# Machine-learning estimates for possibly hypothetical materials

ML-r²SCAN predicts that the AlP(001)/NiGa interface has an interface energy of 1.02 J m-2. ML-r²SCAN+rVV10 with HSE06 band edges gives an orthorhombic Rb₂S₅(001)/TiO₂(101) (P4₂/mnm) junction a valence-band offset (film minus the substrate) of 1.29 eV. ML-r²SCAN+rVV10 with HSE06 band edges gives a film of cubic Ag(110) on tetragonal MgSiAs₂(110) (remark: this method failed a lab check) an n-type Schottky barrier of 0.86 eV. ML-r²SCAN+U predicts that Sc3Fe2NiW2O12 (space group P21) has an incompressibility of 185 GPa. ML-HSE06 gives BaCrO₄ (barium chromate) (space group P2₁/c) a clamped-ion dielectric permittivity ε(∞) of 3.29. ML-r²SCAN predicts that Ca₂CoNi₈ (space group P4/mmm) has a shear modulus of elasticity of 57 GPa. ML-r²SCAN+U predicts that the (110) surface of Fe2Cl(Cl2)2 (space group I422) has an E_vac − E_VBM of 7.22 eV. ML-HSE06, on the structure from r²SCAN+rVV10 predicts that Li₂Mo₂Se₃ (space group P-1) has a HSE06 electronic dielectric constant of 9.4. ML-r²SCAN+rVV10 predicts that Pca21 PtGeSe(010) on Pnma BaCeO3(010) (remark: this method failed a lab check) has a work of separation W_sep of 0.55 J m-2. ML-r²SCAN+U gives HoTiCrO5 (space group Cc) a conduction-band effective mass of 2.9 m_0. ML-r²SCAN+rVV10 with HSE06 band edges predicts that Pt(111) bonded to Y₂O₃(110) has an n-type Schottky barrier of 3.10 eV. ML-r²SCAN predicts that AuZn (space group Pm-3m) has an average linear thermal expansion coefficient at room temperature of 21.6 ×10⁻⁶ K⁻¹. ML-r²SCAN predicts that the (001) face of Rb₂BrCl₅ (space group P2₁/m) has a γ_surf of 0.10 J m-2. ML-HSE06 + SOC gives the GaAsSb (Sb content 56.25%)/In₀.₁₈₇₅Al₀.₂₅Ga₀.₅₆₂₅Sb heterojunction, strained to InAs (001) (remark: this method failed a lab check) a conduction-band offset (second layer minus the first layer) of 0.59 eV. an ML model of a dielectric-dependent hybrid + SOC predicts that LaAl0.25In0.75O3/BaTi0.25Ge0.75O3 on AgNbO3(001) (remark: this method failed a lab check) has a valence-band offset (first layer minus the second layer) of 0.16 eV. ML-r²SCAN+rVV10 with HSE06 band edges gives a cubic Sc₂O₃(100)/tetragonal Ba₂OTe(001) junction a valence-band offset (film minus the substrate) of -2.59 eV. ML-r²SCAN, with HSE06's ε∞ gives Na₂MnZnO₄ (space group Pc) a static dielectric constant κ of 7.1. ML-r²SCAN predicts that Ba₅Li₃₅Cd₈SiGe₇ (space group P3m1) has a predicted energy gap of 0.00 eV. ML-r²SCAN predicts that amorphous Si72Hf28 oxide (remark: a learned potential made the glass) has a static relative permittivity εr of 6.11. an ML model of the study of a defect (r²SCAN+rVV10, against HSE06's band edges) gives Hᵢ in Rb₄Pd₃Pt₃S₈ (space group Cmm2) (remark: further charges may be stable) a defect formation energy E_f (EF at midgap, most favorable chemical potentials) of 1.44 eV. ML-r²SCANh predicts that Cd3BeS4 (space group C2221) (remark: without LO-TO splitting) has an ω_max(Γ) of 507 cm⁻¹. ML-r²SCAN+rVV10 with HSE06 band edges gives Pnnm PtO2(100) on Pm-3m SrTiO3(110) a valence-band offset (film minus the substrate) of 0.98 eV. ML-r²SCAN+rVV10 gives ScGa₃S₆ (space group Ama2) (remark: without LO-TO splitting) an ω_max(Γ) of 420 cm⁻¹. ML-r²SCAN+rVV10 gives C14H8ClCrHgNO3 (space group P21) a shear modulus of elasticity of 5.2 GPa.